Surrogate-model predictions

Calculations on La(111) on top of tugarinovite-structured MoO2(100) with estimated r2SCAN+rVV10 (remark: this method has passed no lab check, and failed one on pairs that react) yield a work of separation of 2.57 J/m². With estimated r2SCAN+rVV10, we obtain for Fd-3m NdPt2(110) on I4/mmm Hf3Te2(001) a work of separation of 1.09 J/m². Calculations on Au(001) on top of zircon-structured ZrSiO4(100) with estimated r2SCAN+rVV10 (remark: this method failed a lab check: a work of adhesion's change between two substrates) yield a work of separation of 0.71 J/m². With estimated r2SCAN+rVV10, we obtain for Fd-3m LaRu2(100) on P63/mcm Nb5N6(10-10) a work of separation of 3.99 J/m². Calculations on Fe2B(001) on top of tetragonal HfO2(001) with estimated r2SCAN+rVV10 (remark: this method failed a lab check: work of separation) yield a work of separation of 1.92 J/m². Calculations on Cr3Si(100) on top of BiAlO3(11-20) with estimated r2SCAN+rVV10 (remark: this method failed a lab check: work of separation) yield a work of separation of 2.22 J/m². With estimated r2SCAN+rVV10, we obtain for Be(0001) on top of matlockite-structured LaOCl(001) (remark: this method failed a lab check: a work of adhesion's change between two substrates) a work of separation of 0.29 J/m². With estimated r2SCAN+rVV10, we obtain for RuAl(110) on top of BaO-terminated cubic perovskite-structured BaSnO3(001) (remark: this method failed a lab check: a work of adhesion's change between two substrates) a work of separation of 0.73 J/m². Calculations on Au(110) on top of TiSi(001) with estimated r2SCAN+rVV10 yield a work of separation of 2.83 J/m². Calculations on Au(100) on top of cubic CdS(100) with estimated r2SCAN+rVV10 (remark: this method failed a lab check: work of separation) yield a work of separation of 1.11 J/m². Calculations on Na(110) on top of B-terminated aluminium diboride-structured YB2(0001) with estimated r2SCAN+rVV10 (remark: this method has passed no lab check, and failed one on pairs that react) yield a work of separation of 2.47 J/m². Calculations on MoSi2(110) on top of YB12(100) with estimated r2SCAN+rVV10 yield a work of separation of 3.17 J/m². With estimated r2SCAN+rVV10, we obtain for IrF3(0001) on top of ZnPdF6(0001) a work of separation of 2.44 J/m². Calculations on Ag(111) on top of AgGaTe2(110) with estimated r2SCAN+rVV10 (remark: this method failed a lab check: work of separation) yield a work of separation of 1.01 J/m². Calculations on TiAlN2(001) [rock salt (100)] on top of Ti5Si3(10-10) with estimated r2SCAN+rVV10 yield a work of separation of 3.48 J/m². Calculations on R-3m PtTe(0001) on Cmcm Pd3Te2(021) with estimated r2SCAN+rVV10 yield a work of separation of 1.09 J/m².